Machine-learning estimates, not calculations

{"formula": "alpha-quartz SiO2", "sg": "P3_221", "case": "complex formed by Si-site Mg and O-site Ga", "xc": "estimated HSE06", "remark": "shallow levels aren't counted", "transition level above valence band (-2/-3) [eV]": 6.67}
{"formula": "2H-WSe2", "case": "complex formed by W-site Na and W-site As", "xc": "ML-HSE06", "binding energy (positive if they attract) (As_W(-1) + Na_W(-2) → As_W–Na_W(-3)) [eV]": 0.2}
{"formula": "cubic CaF2", "sg": "Fm-3m", "case": "complex formed by the H interstitial and Ca-site Be", "xc": "ML-HSE06", "binding energy (positive if they attract) (Be_Ca(0) + H_i(+1) → Be_Ca–H_i(+1)) [eV]": 1.08}
{"formula": "2H-MoS2", "case": "complex formed by the H interstitial and Mo-site Al", "xc": "ML-estimated HSE06", "binding energy (positive if they attract) (Al_Mo(-2) + H_i(0) → Al_Mo–H_i(-2)) [eV]": 1.51}
{"formula": "monoclinic HfO2", "sg": "P21/c", "case": "Hf on O's site next to a vacancy of Hf", "xc": "ML-estimated HSE06", "remark": "shallow levels aren't counted", "transition level above valence band (-3/-4) [eV]": 5.02}
{"formula": "4H-SiC", "sg": "P63mc", "case": "Cl on C's site next to Se on C's site", "xc": "estimated HSE06", "binding energy (positive if they attract) (Cl_C(+3) + Se_C(+2) → Cl_C–Se_C(+5)) [eV]": -2.31}
{"formula": "zinc-blende ZnSe", "case": "interstitial Ge (Ge_i) diffusion, +4 charge state", "xc": "ML-estimated HSE06", "migration barrier [eV]": 1.67}
{"formula": "rock-salt MgO", "case": "interstitial Cu (Cu_i) diffusion, +2 charge state", "xc": "estimated r2SCAN", "migration barrier [eV]": 0.96}
{"formula": "SrTiO3", "sg": "I4/mcm", "case": "F migration by the vacancy mechanism, tetragonal, on O's site, paired with a vacancy of O, charge +1", "xc": "ML-predicted r2SCAN", "migration barrier [eV]": 1.68}
{"formula": "cubic In2O3", "case": "complex formed by O-site N and O-site Br", "xc": "ML-HSE06", "remark": "shallow levels aren't counted", "transition level above valence band (+4/+3) [eV]": 0.77}
{"formula": "diamond-cubic Ge", "case": "complex formed by the F interstitial and substitutional Cl", "xc": "ML-predicted HSE06", "binding energy (positive if they attract) (Cl_Ge(+1) + F_i(-1) → Cl_Ge–F_i(0)) [eV]": 1.15}
{"formula": "monoclinic ZrO2", "case": "complex formed by O-site S and Zr-site Nb", "xc": "ML-estimated HSE06", "remark": "shallow levels aren't counted", "transition level above valence band (+1/0) [eV]": 3.69}
{"formula": "alpha-Al2O3", "case": "complex formed by O-site Te and O-site Cl", "xc": "ML-estimated HSE06", "binding energy (positive if they attract) (between neutral defects) [eV]": 0.63}
{"formula": "hexagonal La2O3", "sg": "P-3m1", "case": "interstitial F next to interstitial vanadium (V, which isn't a vacancy)", "xc": "ML-predicted HSE06", "binding energy (positive if they attract) (F_i(-1) + vanadium_i(+3) → F_i–vanadium_i(+2)) [eV]": 0.78}
{"formula": "β-Si3N4", "case": "complex formed by the Si vacancy and Si-site Mn", "xc": "estimated HSE06", "binding energy (positive if they attract) (Mn_Si(-1) + v_Si(-2) → Mn_Si–v_Si(-3)) [eV]": 0.53}
{"formula": "zircon-type ZrSiO4", "case": "complex formed by the Cr interstitial and an O antisite on the Si site", "xc": "estimated HSE06", "binding energy (positive if they attract) (Fermi level at mid-gap) [eV]": 2.38}
{"formula": "diamond cubic Si", "sg": "Fd-3m", "case": "complex formed by the O interstitial and the Na interstitial", "xc": "ML-predicted HSE06", "binding energy (positive if they attract) (Na_i(+1) + O_i(0) → Na_i–O_i(+1)) [eV]": 0.35}
{"formula": "NiSi", "sg": "Pnma", "case": "K migration by the vacancy mechanism, orthorhombic, on Si's site, paired with a vacancy of Si", "xc": "ML-predicted r2SCAN", "migration barrier [eV]": 2.14}
{"formula": "β-Ga2O3", "sg": "C2/m", "case": "complex formed by a Ga antisite on the O site and O-site C", "xc": "ML-estimated HSE06", "binding energy (positive if they attract) (C_O(0) + Ga_O(-1) → C_O–Ga_O(-1)) [eV]": 1.91}
{"formula": "zinc-blende Si0.5Ge0.5", "case": "complex formed by Si-site Re and Ge-site Au, alloy with ordered site occupancy", "xc": "ML-estimated HSE06", "remark": "shallow levels aren't counted", "transition level above valence band (-1/-2) [eV]": 1.06}
{"formula": "C", "sg": "Fd-3m", "case": "interstitial Co next to interstitial vanadium (V, which isn't a vacancy)", "xc": "ML-estimated HSE06", "remark": "shallow levels aren't counted", "transition level below conduction band (+1/0) [eV]": 2.26}
{"formula": "zinc-blende InP", "sg": "F-43m", "case": "complex formed by In-site Zr and In-site C", "xc": "ML-estimated HSE06", "binding energy (positive if they attract) (C_In(+1) + Zr_In(+1) → C_In–Zr_In(+2)) [eV]": -0.13}
{"formula": "wurtzite GaN", "sg": "P63mc", "case": "vacancy of Ga next to interstitial Co", "xc": "surrogate HSE06", "remark": "shallow levels aren't counted", "transition level above valence band (+1/0) [eV]": 1.1}
{"formula": "InGaZnO4", "sg": "P2/m", "case": "Sn on Zn's site next to a vacancy of Ga, an ordered alloy", "xc": "ML-estimated HSE06", "binding energy (positive if they attract) (Sn_Zn(+2) + v_Ga(-2) → Sn_Zn–v_Ga(0)) [eV]": 1.85}
{"formula": "HfZrO4", "sg": "Pc", "case": "As on Hf's site next to La on Zr's site, an ordered alloy", "xc": "estimated HSE06", "remark": "shallow levels aren't counted", "transition level above valence band (+1/0) [eV]": 0.7}
{"formula": "cassiterite (SnO2)", "case": "complex formed by O-site C and Sn-site As", "xc": "ML-HSE06", "binding energy (positive if they attract) (As_Sn(+1) + C_O(+4) → As_Sn–C_O(+5)) [eV]": 1.07}
{"formula": "zinc-blende AlAs", "sg": "F-43m", "case": "F on As's site next to a vacancy of As", "xc": "estimated HSE06", "remark": "shallow levels aren't counted", "transition level above valence band (+1/0) [eV]": 1.29}
{"formula": "zinc-blende GaP", "case": "complex formed by the K interstitial and P-site Cl", "xc": "ML-estimated HSE06", "binding energy (positive if they attract) (Cl_P(0) + K_i(+1) + 2 e⁻ → Cl_P–K_i(-1)) [eV]": 0.34}
{"formula": "cubic Sc2O3", "sg": "Ia-3", "case": "Ge on Sc's site next to Zn on Sc's site", "xc": "ML-predicted HSE06", "remark": "shallow levels aren't counted", "transition level above valence band (+2/+1) [eV]": 0.63}
{"formula": "2H-AlN", "case": "complex formed by the Al vacancy and Al-site W", "xc": "surrogate HSE06", "binding energy (positive if they attract) (between neutral defects) [eV]": 5.48}
{"formula": "zinc-blende ZnS", "sg": "F-43m", "case": "Mn on Zn's site next to Mn on Zn's site", "xc": "estimated HSE06", "binding energy (positive if they attract) (Mn_Zn(0) + Mn_Zn(+1) → Mn_Zn–Mn_Zn(+1)) [eV]": 0.36}
{"formula": "cubic ZnTe", "sg": "F-43m", "case": "complex formed by the Ni interstitial and Te-site P", "xc": "estimated HSE06", "binding energy (positive if they attract) (P_Te(-1) + Ni_i(+2) → P_Te–Ni_i(+1)) [eV]": 0.93}